Predictions of a model fitted to DFT for real and hypothetical materials (not simulated directly).

ML-r2SCAN meta-GGA run on orthorhombic YAu₆Pt₆ (space group Immm, orthorhombic) finished: reflectance (λ = 450 nm) = 53.1 %
ML-r2SCAN meta-GGA run on tetragonal Mg₄Zn₄Al (space group I4/mmm, tetragonal) finished: abs. cross section per particle volume (small sphere in water, 700–1350 nm) = 1.26 μm²/μm³